# Approximate values from a learned model for materials that may not exist (not simulated directly)

crystal  space group  case  functional  remark  result
fcc Al  -  single copper impurity atom  ML-DFT (r2SCAN)  -  solution energy referenced to the solute's elemental chemical potential -0.09 eV
Ag(100)/1L ZrNCl  -  -  ML-r²SCAN+rVV10  -  unrelaxed interfacial cleavage energy 0.44 J/m²
Cs₃As₃O₈  P3̄m1, no. 164  -  ML-hybrid DFT (HSE06)  -  estimated energy gap 5.12 eV
AlLu₃O₆  Cmc2₁, no. 36  Zr atom occupying a Lu lattice site, at the allowed chemical potentials that minimize its formation energy  ML-r²SCAN with HSE06 band edges  further charges may be stable  formation energy with the Fermi level at midgap -0.93 eV
Li₂Sb₃Rh₃  R3m, no. 160  -  ML-DFT (r2SCAN)  -  compression modulus 110 GPa
Ca₁₀O₂₅V₆  Cmce, no. 64  -  ML-DFT (r2SCAN)  -  me* 17.4 m_0
W₉Zn₆Sc₈Hf₆O₄₈  P1, no. 1  -  ML-DFT (r2SCAN)  -  ε_inf 5.39
Zn2TiO3  P31m  (0001) surface  ML-DFT (r2SCAN)  -  surface energy per unit area 0.54 J/m²
Nb₃Pt(100) [Pm3̄n]/WP₂(010) [Cmc2₁], fit 3  -  -  ML-r²SCAN+rVV10  this method failed a lab check  work per unit area to separate the interface into two free surfaces 3.51 J/m²
W(110) on C(001) (diamond structure)  -  -  ML-r²SCAN+rVV10 with HSE06 band edges  -  n-SBH 4.23 eV
Sn₃SrBa₃O₇  R3, no. 146  -  ML-DFT (r2SCAN)  -  me* 0.96 m_0
Lu₄Li₄Rb₂O₉  C2/m, no. 12  -  ML-hybrid DFT (HSE06)  -  ε(0) 13.7
Al₃La₂  Immm, no. 71  -  ML-DFT (r2SCAN)  -  formation energy from the elements -0.45 eV/atom
Zn₂LiNa₃As₂H₂  P4̄, no. 81  -  ML-DFT (r2SCAN)  -  me* 0.242 m_0
ScZr6Ge4  R-3m  Zr and Ge on each other's sites, charge: 0  ML-DFT (r2SCAN)  -  defect formation energy E_form of a closely spaced antisite pair 2.83 eV
ZnMgKCl₅  C2/c, no. 15  -  ML-r²SCAN+rVV10  -  me* 0.45 m_0